Machine-learning estimates, not calculations

When a pair made of a Ni interstitial defect and F-site O in cubic CaF$_2$ is calculated with ML-estimated HSE06 (remark: shallow levels aren't counted), the (+/0) charge transition level above the VBM is 4.44 eV.
We ran estimated HSE06 on a pair made of a N vacancy defect and B-site Sc in hexagonal BN (remark: shallow levels aren't counted) and found that its (+/0) charge transition level above the VBM is 2.72 eV.
When Li on Zn's site next to Mo on Zn's site in wurtzite ZnO (P63mc) is calculated with ML-estimated HSE06 (remark: shallow levels aren't counted), the (2+/+) charge transition level above the VBM is 1.3 eV.
We ran ML-HSE06 on a pair made of a F interstitial defect and N-site Te in GaN (remark: shallow levels aren't counted) and found that its (3+/2+) charge transition level above the VBM is 0.3 eV.
We ran ML-predicted HSE06 on Ag on Ti's site next to a vacancy of O in anatase TiO2 (I41/amd) (remark: shallow levels aren't counted) and found that its (+/-) charge transition level above the VBM is 1.49 eV.
When a pair made of a Mn interstitial defect and In-site Hf in InP is calculated with estimated HSE06 (remark: shallow levels aren't counted), the (2+/+) charge transition level above the VBM is 0.68 eV.
When a pair made of La-site W and La-site Be in rhombohedral LaAlO$_3$ is calculated with ML-estimated HSE06 (remark: shallow levels aren't counted), the (3-/4-) charge transition level above the VBM is 5.2 eV.
We ran surrogate HSE06 on a pair made of O-site F and Ga-site Cu in monoclinic Ga$_2$O$_3$ (remark: shallow levels aren't counted) and found that its (0/-) charge transition level above the VBM is 2.39 eV.
We ran ML-estimated HSE06 on a pair made of a N interstitial defect and a Hf vacancy defect in monoclinic HfO$_2$ (remark: shallow levels aren't counted) and found that its (3-/5-) charge transition level above the VBM is 4.25 eV.
When a pair made of a Si vacancy defect and Si-site Al in hafnon (HfSiO$_4$) is calculated with ML-predicted HSE06 (remark: shallow levels aren't counted), the (0/-) charge transition level above the VBM is 1.22 eV.
We ran ML-estimated HSE06 on a pair made of Al-site Zn and Al-site Hf in theta-Al$_2$O$_3$ (remark: shallow levels aren't counted) and found that its (-/2-) charge transition level above the VBM is 6.19 eV.
We ran ML-predicted HSE06 on a pair made of the O self-interstitial and O-site C in argutite (GeO$_2$) (remark: shallow levels aren't counted) and found that its (4+/2+) charge transition level above the VBM is 1.41 eV.
We ran surrogate HSE06 on Sn on Zr's site next to interstitial O in monoclinic ZrO2 (P21/c) (remark: shallow levels aren't counted) and found that its (2-/4-) charge transition level above the VBM is 4.33 eV.
When As on O's site next to Si on Sn's site in rutile SnO2 (P42/mnm) is calculated with estimated HSE06 (remark: shallow levels aren't counted), the (5+/3+) charge transition level above the VBM is 1.01 eV.
When a pair made of a H interstitial defect and a Co interstitial defect in AlN is calculated with surrogate HSE06 (remark: shallow levels aren't counted), the (3+/2+) charge transition level above the VBM is 0.76 eV.
We ran ML-estimated HSE06 on a pair made of a N interstitial defect and Si-site Sb in α-quartz SiO$_2$ (remark: shallow levels aren't counted) and found that its (+/0) charge transition level above the VBM is 1.85 eV.